These calculated values have been blurred a little, so none is exact

When a pair made of Al-site Ga and Al-site Si in theta-alumina is calculated with approximate HSE06, the binding energy (positive if they attract) (Fermi level at mid-gap) is 0.02 eV. When B on Si's site next to a vacancy of O in Si2N2O [Cmc21] is calculated with approximate HSE06, the binding energy (positive if they attract) (B_Si(0) + v_O(0) → B_Si–v_O(0)) is 2.98 eV. When a pair made of a H interstitial defect and a N interstitial defect in 4H-silicon carbide is calculated with approximate HSE06 (remark: N_i can rearrange into a lower defect), the binding energy (positive if they attract) (Fermi level at mid-gap) is 3.17 eV. When a pair made of Hf-site W and a H interstitial defect in monoclinic hafnium oxide [No. 14] is calculated with approximate HSE06, the binding energy (positive if they attract) (Fermi level at mid-gap) is -0.21 eV. When a pair made of Ga-site C and Ga-site Sc in hexagonal gallium nitride is calculated with approximate HSE06, the binding energy (positive if they attract) (between neutral defects) is 0.5 eV. When a pair made of Zr-site Al and Hf-site W in monoclinic ordered Hf0.5Zr0.5O2 [No. 7] (ordered mixed crystal) is calculated with approximate HSE06, the binding energy (positive if they attract) (Al_Zr(-1) + W_Hf(-1) → Al_Zr–W_Hf(-2)) is 0.32 eV. We ran approximate HSE06 on a pair made of Ga-site In and O-site N in beta-gallium oxide and found that its binding energy (positive if they attract) (In_Ga(0) + N_O(+1) → In_Ga–N_O(+1)) is -0.12 eV. We ran approximate HSE06 on a pair made of O-site N and O-site N in rhombohedral lanthanum aluminate and found that its binding energy (positive if they attract) (N_O(-1) + N_O(-1) → N_O–N_O(-2)) is 0 eV.